crystal; space group; system; functional; remark; result
Rb2Ti4Te2O13; R-3; -; ML-r2SCAN+D4; -; formation energy -2.53 eV/atom
Ca14Hf6Ni7Hg4C12; Immm; -; ML-r²SCAN; -; shear modulus 41.4 GPa
Zr3Pt on an a-ZrO2 substrate; -; -; ML-r²SCAN; a learned potential made the glass; unrelaxed work of separation 4.01 J/m²
Sc3SnSb3S10; P4; -; ML-r²SCAN; -; formation energy -1.12 eV/atom
orthorhombic AgCu2PS4(010) contacted by tetragonal CoGa3(111); -; -; ML-r2SCAN+rVV10 with HSE06 band edges; this method failed a lab check; electron barrier 1.48 eV
Pt2AgZn3; P4/mmm; -; ML-r²SCAN; -; predicted band gap 0.00 eV
SrPb2BiAuS5; Cm; (0 1 0) face; ML-r²SCAN; -; ionization energy 4.95 eV
CaBaTi2O6; P2_1/m; -; ML-r2SCANh; without LO-TO splitting; highest zone-center phonon frequency 837 cm-1
Ba2AuIn3; Cm; -; ML-r²SCAN; -; phonon-limited resistivity at 300 K 67 μΩ cm
CsBeTaO4; Cm; -; ML-r²SCAN; -; hole mass 3.3 m_e
SrVO3 contact on SiGe(110); -; -; ML-r2SCAN with HSE06 band edges; this method failed a lab check; electron barrier 0.68 eV
amorphous La49Te32Si19; -; -; ML-r2SCAN+rVV10; a learned potential made the glass; density 5.86 g/cm³